Surrogate-model predictions

We ran ML-estimated HSE06 on interstitial Ga next to interstitial Ga in wurtzite GaN (space group P63mc) (remark: shallow levels aren't counted) and found that its transition level above valence band (+2/+1) is 2.78 eV.
We ran estimated HSE06 on a vacancy–La defect pair (V_Al–La_Al) in aluminium nitride (remark: shallow levels aren't counted) and found that its transition level above valence band (0/-1) is 1.99 eV.
We ran surrogate HSE06 on a La–Ca defect pair (La_B–Ca_B) in h-boron nitride (remark: shallow levels aren't counted) and found that its transition level above valence band (+2/+1) is 0.64 eV.
We ran ML-estimated HSE06 on a nitrogen divacancy (V_N–V_N) in β-trisilicon tetranitride (remark: shallow levels aren't counted) and found that its transition level above valence band (0/-1) is 3.31 eV.
We ran ML-estimated HSE06 on C on Si's site next to interstitial Cl in 4H-SiC (space group P63mc) (remark: shallow levels aren't counted) and found that its transition level above valence band (+1/-1) is 2.7 eV.
When Be on Zr's site next to interstitial H in monoclinic ZrO2 (space group P21/c) is calculated with surrogate HSE06 (remark: shallow levels aren't counted), the transition level above valence band (-1/-3) is 4.67 eV.
We ran ML-HSE06 on a Ni–Li defect pair (Ni_i–Li_i) in carbon (space group #227) (remark: shallow levels aren't counted) and found that its transition level above valence band (+2/+1) is 0.75 eV.
We ran ML-HSE06 on a Si–Na defect pair (Si_O–Na_Zr) in ordered Hf0.5Zr0.5O2 (space group #7) (ordered alloy) (remark: shallow levels aren't counted) and found that its transition level above valence band (+3/+1) is 2.71 eV.
When Be on Mg's site next to Ni on Mg's site in MgO (space group Fm-3m) is calculated with ML-predicted HSE06 (remark: shallow levels aren't counted), the transition level above valence band (0/-1) is 5.23 eV.
We ran ML-HSE06 on a vacancy–C defect pair (V_Ge–C_Ge) in argutite (germanium(IV) oxide) (remark: shallow levels aren't counted) and found that its transition level above valence band (+2/+1) is 0 eV.
We ran ML-estimated HSE06 on a Ta–Hf defect pair (Ta_Ga–Hf_Ga) in monoclinic gallium sesquioxide (remark: shallow levels aren't counted) and found that its transition level above valence band (+2/+1) is 3.41 eV.
We ran ML-predicted HSE06 on a K–C defect pair (K_i–C_O) in monoclinic hafnium(IV) oxide (remark: shallow levels aren't counted) and found that its transition level above valence band (+7/+5) is 1.79 eV.